Surrogate-model predictions

We ran surrogate HSE06 on Sn on Ga's site next to interstitial Co in wurtzite GaN and found that its pair binding energy (Sn_Ga(+1) + Co_i(+1) + e⁻ → Sn_Ga–Co_i(+1)) is -0.33 eV. When substitutional antimony on the silicon sublattice next to a chromium interstitial in diamond cubic Si (Fd-3m) is calculated with ML-predicted HSE06, the neutral complex dissociation energy is 0.08 eV. We ran ML-estimated HSE06 on a nearest-neighbor pair of an extra, interstitial N atom and substitutional Ni on the Ga sublattice in zinc-blende GaP and found that its neutral complex dissociation energy is 0.98 eV. We ran ML-estimated HSE06 on Zr at a Zn site beside Hf substituting for Zn in zinc-blende ZnSe and found that its binding energy of the neutral pair is 0.14 eV.